Surrogate-model predictions for known or invented materials (not simulated directly):

With ML-r²SCAN+rVV10, we obtain for Pm-3m ScPt(111) on Fm-3m CaF2(111), fit 3 (remark: this method failed a lab check) a work of separation of 0.83 J/m².
With ML-r2SCAN, we obtain for Li6CoS4 (P63mc) an energy of formation of -1.29 eV/atom.
Calculations on a (100) slab of orthorhombic BeAs (Pbca, no. 61) with ML-r2SCAN yield an ionization energy of 5.03 eV.
With ML-r²SCAN+rVV10, we obtain for SrScO2 (Fd-3m) an estimated band gap of 0.00 eV.
With ML-r²SCAN+U, we obtain for monoclinic LiCrB2O6H (C2, no. 5) a shear modulus of 90 GPa.
With ML-r²SCAN with HSE06 band edges, we obtain for InAlAs2 (001) contacted by ZrMo2 (remark: this method failed a lab check) an electron barrier of 0.47 eV.
With ML-r2SCAN, we obtain for trigonal Ti6Sc3N8 (P-31m, no. 162) a bulk modulus of 236 GPa.
With ML-r²SCAN+rVV10 with HSE06 band edges, we obtain for a rhombohedral PdCoO2 (01-12)/cubic Cu3TaS4 (110) stack (remark: this method failed a lab check) an electron barrier of 1.75 eV.
Calculations on URh2Si (Pnma) with ML-r2SCAN yield a shear modulus of 54 GPa.
With ML-r²SCAN, from the Fermi surface, we obtain for Y2RhRu3 (R-3m) a mean plasma frequency of 3.91 eV.
With ML-r²SCAN+rVV10, averaged at 300 K, we obtain for Cu2CdGeSe2S2 (C2) a mean hole mass of 0.79 mₑ.
Calculations on cubic MoSr2H6 (Fm-3m, no. 225) with ML-r2SCAN yield a bulk modulus of 44.1 GPa.
Calculations on Ti5Si2Bi (I4/mcm) with ML-r2SCAN yield a plasma frequency of 2.35 eV.
With ML-r2SCAN, we obtain for monoclinic Cd2Si3Hg3Ge2Se15 (Cc, no. 9) a bulk modulus of 26.8 GPa.
With ML-r2SCAN, we obtain for cubic IrHf3 (Pm-3n, no. 223) an energy of formation of -0.50 eV/atom.
With ML-DD-RSH-CAM, we obtain for a Ga interstitial in triclinic V11Ti2Ga11O48 (P1, no. 1) (remark: further charges may be stable) a transition level above valence band (+1/0) of 4.33 eV.
With ML-r²SCAN+rVV10, we obtain for amorphous Y35Zr29Fe21Si15 oxynitride with 60% N (remark: a learned potential made the glass) a density of 5.08 g/cm³.
With ML-HSE06, we obtain for cubic InKFr2Cl6 (Fm-3m, no. 225) an estimated band gap of 5.09 eV.
With ML-r2SCAN, we obtain for a dilute Ir solute in Hf (P63/mmc) a heat of solution from its element of -0.38 eV.
Calculations on a neutral N vacancy defect in monoclinic KSrN3H6 (P21/c, no. 14) (nitrogen-rich environment) with ML-r2SCAN yield a defect formation energy of 1.28 eV.
With ML-HSE06, we obtain for O substituting for N in hexagonal AlN (aluminum nitride) (P63mc, no. 186) (remark: further charges may be stable) a transition level above valence band (+1/0) of 5.15 eV.
With ML-RPBE, we obtain for a (10-10) slab of hexagonal Cr3N4 (P-6m2, no. 187) an adsorption energy of CO by RPBE of -1.59 eV.
With ML-r²SCAN+rVV10 with HSE06 band edges, we obtain for a rock-salt GdSb (100)/orthorhombic AlInN2 (010) [wurtzite (10-10)] stack (remark: this method failed a lab check; 4f levels left out) an electron barrier of 0.63 eV.
With ML-r²SCAN+rVV10 with HSE06 band edges, we obtain for an Ag vacancy defect in monoclinic SnCdAg2SeS3 (Cm, no. 8) (remark: further charges may be stable) a transition level above valence band (0/-1) of 0.06 eV.